# Neural-network predictions for real and hypothetical materials (not first-principles results)

| Compound | Symmetry | Theory | Pugh's ratio B/G |
|---|---|---|---|
| Ni7Pd8Rh | P4/mmm | ML-r²SCAN | 2.55 |
| Nb₄As₃ | No. 63 | ML-r²SCAN | 1.98 |
| NiV₄Si₃ | No. 140 | ML-r²SCAN | 1.66 |
| Sn₂Sc₃ | No. 166 | ML-r²SCAN | 1.78 |
| ZnPd₆Ga₂B | No. 166 | ML-r²SCAN | 4.06 |
| Li2Zn2Ta3Se10 | I4/mmm | ML-r²SCAN | 2.05 |
| Al₈La₁₄Ge₃ | No. 156 | ML-r²SCAN | 1.82 |
| Au₂RhZrSi₂ | No. 164 | ML-r²SCAN | 3.49 |